According to ML-r2SCAN, the (100) face of potassium tetrafluorocuprate(II) (Cmce, #64) (from the bulk band edges) has an ionization potential of 4.48 eV.

According to ML-HSE06, the (100) Ag₂GaBO₄ surface (P1, #1) (from the bulk band edges) has an ionization potential of 6.54 eV.

At the ML-r²SCAN+U level, the (110) chromium(III) vanadate surface (C2/m, #12) (from the bulk band edges) shows an ionization potential of 6.49 eV.

At the ML-r2SCAN level, the (120) surface of BaHAsO4·H2O (Pbca) (from the bulk band edges) shows an ionization potential of 7.08 eV.

At the ML-HSE06 level, the (0001) surface of PbBi2MgO6 (R3) (from the bulk band edges) shows an ionization potential of 5.79 eV.

According to ML-r2SCAN, the (331) face of potassium hexafluorotitanate(IV) (Fm-3m, #225) (from the bulk band edges) has an ionization potential of 9.37 eV.

At the ML-r2SCAN level, the (10-1) InWN₃ surface (P2₁/m, #11) (from the bulk band edges) shows an ionization potential of 5.69 eV.

According to ML-HSE06, the (110) Ca₃In₂As₄ surface (C2/c, #15) (from the bulk band edges) has an ionization potential of 3.89 eV.

At the ML-HSE06 level, the (001) CdZn₄Te₅ surface (I-4m2, #119) (from the bulk band edges) shows an ionization potential of 5.30 eV.

According to ML-r2SCAN, the (11-20) surface of Ba3(BO3)P (P63/mmc) (from the bulk band edges) has an ionization potential of 2.04 eV.

At the ML-r²SCAN+rVV10 level, the (110) TiCoAs surface (F-43m, #216) (from the bulk band edges) shows an ionization potential of 4.53 eV.

At the ML-HSE06 level, the (010) surface of NaBa3SiS3 (Pban) (from the bulk band edges) shows an ionization potential of 3.03 eV.

At the ML-HSE06 level, the (100) lanthanum diselenide surface (P2₁/c, #14) (from the bulk band edges) shows an ionization potential of 5.47 eV.

At the ML-r2SCAN level, the (100) Na₂MoO₃S surface (C2/m, #12) (from the bulk band edges) shows an ionization potential of 5.42 eV.

According to ML-HSE06, the (11-26) La₆ReO₁₂ surface (R-3, #148) (from the bulk band edges) has an ionization potential of 4.09 eV.

At the ML-HSE06 level, the (10-10) BaHo₂PdO₅ surface (P6₃mc, #186) (from the bulk band edges) (remark: 4f levels left out) shows an ionization potential of 4.78 eV.